Estimates, from a fitted model

For each compound: ML-estimated static dielectric constant; ML-estimated Debye θ [K]; ML-estimated average atomic volume [Å³]
CuIrF₆: 5.5 219 12.46
BeBGeO₄(OH): 6.0 634 9.35
KSrP2.25As0.75O9: 7.7 406 13.98
Ca₀.₀₂TiPb₀.₉₈O₃: 120 315 12.87
LaAl₀.₈V₀.₂O₃: 24 539 11.29
Ba₂InNb₀.₉₄Ta₀.₀₆La₀.₀₃₆O₆.₀₅₄: 30 447 14.30
Sr₂LaAsO₆: 17 422 14.46
Ca₂HoNbO₆: 27 494 13.01